Estimated by a model fitted to DFT

IrAs3(110) (Im-3)/Ag2ZnSiO4(010) (Pc) junction by estimated r2SCAN+rVV10 → interfacial work of separation 1.26 J/m^2
Mg(0001) on MoO2(−101) (tugarinovite structure) by estimated r2SCAN+rVV10 (remark: this method has passed no lab check, and failed one on pairs that react) → interfacial work of separation 2.07 J/m^2
Y3Ge5(001) (Fdd2)/V2B3(010) (Cmcm) junction by estimated r2SCAN+rVV10 → interfacial work of separation 4.4 J/m^2
P63/mcm Hf5Al3N(0001) on Im-3m Ta(100) by estimated r2SCAN+rVV10 → interfacial work of separation 4.22 J/m^2
Nb4N5(100) (I4/m)/W(110) (Im-3m) junction by estimated r2SCAN+rVV10 → interfacial work of separation 3.53 J/m^2
HfH2(101) (I4/mmm)/SrNb4O6(001) (P4/mmm) junction by estimated r2SCAN+rVV10 → interfacial work of separation 1.45 J/m^2
CoGa(110) (Pm-3m)/TlAgTe(100) (Pnma) junction by estimated r2SCAN+rVV10 (remark: this method failed a lab check: work of separation) → interfacial work of separation 1.06 J/m^2
I4/mcm CuAl2(110) on P4/mmm MnPt(001) by estimated r2SCAN+rVV10 → interfacial work of separation 3.56 J/m^2
Zr(0001) (P63/mmc)/ZrTe(10-10) (P-6m2) junction by estimated r2SCAN+rVV10 → interfacial work of separation 2.31 J/m^2
Mo5Si3(110) (I4/mcm)/SrZnF4(112) (I41/a) junction by estimated r2SCAN+rVV10 (remark: this method failed a lab check: work of separation) → interfacial work of separation 1.29 J/m^2
Co2MnSi(111) (Fm-3m)/TaGe2(10-10) (P6222) junction by estimated r2SCAN+rVV10 → interfacial work of separation 4.05 J/m^2
InAs(110) (F-43m)/GaN(100) (F-43m) junction by estimated r2SCAN+rVV10 → interfacial work of separation 2.14 J/m^2
TaSb2(20-1) (C2/m)/AlSb(110) (F-43m) junction by estimated r2SCAN+rVV10 (remark: this method failed a lab check: work of separation) → interfacial work of separation 0.79 J/m^2
interface between Be(0001) and graphite-type C(0001) by estimated r2SCAN+rVV10 (remark: this method failed its lab check) → interfacial work of separation 0.34 J/m^2
R-3m AgInO2(01-12) on P21/c Ba3P14(010) by estimated r2SCAN+rVV10 → interfacial work of separation 0.88 J/m^2
TbMg(100) (Pm-3m)/Nb(100) (Im-3m) junction by estimated r2SCAN+rVV10 → interfacial work of separation 2.92 J/m^2